Estimated by a model fitted to DFT

hexagonal La2O3, Sr at a site normally held by La next to substitutional Br on the O site by ML-estimated HSE06 -> binding energy (positive if they attract) (Br_O(-1) + Sr_La(-1) → Br_O–Sr_La(-2)) 0.22 eV
h-BN in P63/mmc, In on B's site next to Mo on B's site by ML-estimated HSE06 -> fixed-charge binding energy (q = -2) 0.88 eV
cubic diamond (C), Co interstitial beside O replacing a C atom by ML-HSE06 -> reaction energy gain for O_C(-1) + Co_i(0) → O_C–Co_i(-1) 4.75 eV
β-Ga2O3, Cd on Ga's site next to interstitial Cl by ML-estimated HSE06 -> binding energy (positive if they attract) (between neutral defects) 2.63 eV
HfZrO4 in Pc, nearest-neighbour pair of La substituting for Zr and a single I atom replacing O, an ordered alloy by surrogate HSE06 (remark: shallow levels aren't counted) -> ε(0/-2) above the valence band maximum 4.92 eV
α-Al2O3, O on the Al sublattice with the Zn_Al substitutional defect as its nearest neighbour by estimated HSE06 -> binding energy of the complex formed via O_Al(+2) + Zn_Al(+1) → O_Al–Zn_Al(+3) 0.55 eV
4H-SiC, Ga_Si substitution beside substitutional Bi on the C sublattice by ML-HSE06 -> pair binding energy for a Fermi level at the conduction band's bottom -0.29 eV
InGaAs2 in P-4m2, +2 state of diffusing Cr interstitials, ordered zinc-blende by surrogate r2SCAN -> diffusion barrier 0.61 eV
rhombohedral LaAlO3, Si at a La site paired with an Y atom occupying an Al site by ML-estimated HSE06 -> neutral binding energy 0.52 eV
TaC in Fm-3m, Ca_Ta with a neighbouring V_Ta, rock-salt by surrogate r2SCAN -> migration barrier 4.56 eV
monoclinic HfO2 in P21/c, yttrium replacing a hafnium atom next to an oxygen interstitial by surrogate HSE06 (remark: shallow levels aren't counted) -> transition level above valence band (+2/+1) 0.24 eV
zinc-blende GaSb, Ga_Sb-Ni_i pair by ML-predicted HSE06 -> energy released by the reaction Ga_Sb(-2) + Ni_i(0) → Ga_Sb–Ni_i(-2) 0.33 eV
zinc-blende GaP, V_P-Cu_i complex by ML-predicted HSE06 -> binding energy of the complex formed via v_P(-1) + Cu_i(-1) → v_P–Cu_i(-2) 1.91 eV
monoclinic ZrO2, complex of Mn replacing a Zr atom and N substituting for O by surrogate HSE06 -> neutral binding energy 1.15 eV
2H-WS2 in P63/mmc, first-neighbour pair formed by O substituting for S and P occupying one S site by ML-predicted HSE06 -> neutral complex dissociation energy -0.02 eV
alpha-quartz SiO2, Ca on Si's site next to a vacancy of O by ML-predicted HSE06 -> energy released by the reaction Ca_Si(0) + v_O(0) → Ca_Si–v_O(0) 5.56 eV
bulk 2H-MoS2, Ni on Mo's site next to interstitial Na by estimated HSE06 (remark: shallow levels aren't counted) -> position of the 0/-1 level above the VBM 0.59 eV
cubic Sc2O3 in Ia-3, nearest-neighbor pair of a Co_i interstitial and S substituting for O by ML-predicted HSE06 -> binding energy evaluated at mid-gap 0.33 eV
rutile SnO2, Si on the Sn sublattice directly beside As substituting for O by estimated HSE06 -> stabilization energy of the pair in As_O(+5) + Si_Sn(0) → As_O–Si_Sn(+5) 1.94 eV
wurtzite GaN, Be on Ga's site next to interstitial Cu by ML-HSE06 -> binding energy of the pair in charge state 0 1.38 eV
rutile GeO2, F_i defect in the first coordination shell of interstitial Fe by estimated HSE06 -> binding energy with pair and constituents neutral 3.25 eV
zircon, ZrSiO4, complex of the Zn_Zr substitutional defect and a single Cl interstitial at nearest-neighbour separation by ML-HSE06 -> pair binding energy (Zn_Zr(0) + Cl_i(+2) → Zn_Zr–Cl_i(+2)) 1.58 eV
Si, substitutional Sb atom complexed with a substitutional vanadium atom by ML-predicted HSE06 -> complex binding energy (EF at the VBM, positive = bound) -0.16 eV
zinc-blende GaAs in F-43m, Li_i defect directly beside the H interstitial by surrogate HSE06 -> complex binding energy, H_i(+1) + Li_i(+1) → H_i–Li_i(+2) -0.23 eV
InGaZnO4 in P2/m, nearest-neighbour configuration of the Be_Ga substitutional defect and Sb occupying one In site, an ordered alloy by ML-predicted HSE06 (remark: shallow levels aren't counted) -> +2/+1 ionization level above the VBM 0.17 eV
fluorite CaF2, first-neighbour pair formed by substitutional C on the Ca site and a single Li atom replacing Ca by ML-predicted HSE06 -> equilibrium binding energy at mid-gap 1.3 eV
BeO in P63mc, C(Be) diffusing via V(Be) carrying total charge -2, wurtzite by surrogate r2SCAN -> kinetic barrier to long-range diffusion 2.24 eV
β-Si3N4, nearest-neighbour configuration of an interstitial Fe atom and substitutional As on the Si site by ML-predicted HSE06 -> binding energy for E_F pinned at mid-gap 0.67 eV
hafnon, HfSiO4, substitutional chlorine on the oxygen sublattice beside substitutional cadmium on the silicon sublattice by surrogate HSE06 (remark: shallow levels aren't counted) -> E(+2/+1) − E_VBM 0.45 eV
orthorhombic YF3, Ca interstitial, q = +2 by ML-predicted r2SCAN -> migration enthalpy 1.6 eV
cubic BAs in F-43m, one F atom in place of a host As atom paired with C at a site normally held by As at nearest-neighbour distance by ML-HSE06 (remark: shallow levels aren't counted) -> ε(-1/-2) − E_V 1.74 eV
zinc-blende AlAs, Cu_i defect and a single H interstitial side by side by ML-predicted HSE06 (remark: shallow levels aren't counted) -> thermodynamic charge transition level (+2/0) from the valence band 0.5 eV